ML-HSE gives a (101)-oriented surface of Sr4Ga(CN2)N3 (space group No. 14) (from the bulk band edges) an ionization energy of 3.20 eV.
ML-r²SCAN+U+rVV10 gives Li3W4O4(PO4)5 (space group Cc) (at 300 K) an isotopically pure lattice thermal conductivity of 1.46 W/(m K).
ML-HSE predicts that a hydrogen interstitial in Bi10Mo3O24 (space group No. 5) (remark: further charges may be stable) has a transition level above valence band (+1/0) of 2.80 eV.
ML-r²SCAN+rVV10 gives BL VI2 (remark: this method failed a lab check) a work of separation of 0.206 J/m².
ML-r²SCAN with HSE06 band edges gives 4H-SiC (000-1) with a Mg2Y overlayer (remark: this method failed a lab check) an electron barrier of 1.68 eV.
ML-HSE gives TlDySe2 (space group R-3m) an electronic permittivity of 7.22.
ML-r²SCAN predicts that MgFe7 (space group No. 225) has a bulk modulus of 143 GPa.
ML-r²SCAN predicts that TlNiIO6 (space group No. 149) has an estimated band gap of 0.06 eV.
ML-r²SCAN gives SnReS4 (space group No. 65) an estimated band gap of 0.26 eV.
ML-HSE predicts that a chlorine atom occupying an oxygen lattice site in Au3ScO6 (space group No. 2) (remark: further charges may be stable) has a transition level above valence band (+1/0) of 1.67 eV.
ML-r²SCAN predicts that BaSrNbAlO6 (space group No. 186) has a static dielectric constant of 28.9.
ML-r²SCAN+rVV10 with HSE06 band edges predicts that Fm-3m NaCl(100) on I4/mcm Ba3SiO5(001) has a valence offset (film less substrate) of -3.22 eV.
ML-HSE gives a fluorine atom occupying an oxygen lattice site in La2ScSbO7 (space group No. 194) (remark: further charges may be stable) a transition level above valence band (0/-1) of 3.92 eV.
ML-HSE gives the (510) surface of MgBe2O3 (space group Cmc21) (from the bulk band edges) an ionization energy of 7.39 eV.
ML-r²SCAN+rVV10 with HSE06 band edges gives the Fe (110)/1L PtSe2 contact (remark: this method failed a lab check) an electron barrier of 1.15 eV.
ML-r²SCAN+rVV10 with HSE06 band edges gives BN (110) (zinc blende type) covered by Tl (0001) an electron barrier of 1.74 eV.
ML-r²SCAN predicts that TiIr8 (space group No. 139) has a shear modulus of 214 GPa.
ML-r²SCAN+rVV10 predicts that amorphous 57.5Ta2O5–42.5GeO2 (mol%) (remark: a learned potential made the glass) has a Young's modulus of 84 GPa.
ML-r²SCAN predicts that a neutral Nb vacancy in Nb20FeB3P12 (space group Ama2) (Nb-rich) has a formation energy of 1.61 eV.
ML-r²SCAN+rVV10 with HSE06 band edges gives P2/c ZnWO4(010) on C2/m MgV2O6(001) a valence offset (film less substrate) of -0.22 eV.
ML-r²SCAN gives RuSr/a-HfSiO4 (remark: a learned potential made the glass; this method failed a lab check) an effective work function of 3.68 eV.
ML-r²SCAN predicts that Ca6PoSe5 (space group No. 12) (at 300 K) has an isotopically pure lattice thermal conductivity of 6.7 W/(m K).
ML-r²SCAN+rVV10 predicts that trigonal Si3N4 (10-10) on a CaF2 (110) substrate (remark: this method failed a lab check) has a work of separation of 1.81 J/m².
ML-r²SCAN gives C10H12Br6N4O (space group No. 14) an electronic permittivity by r2SCAN of 3.06.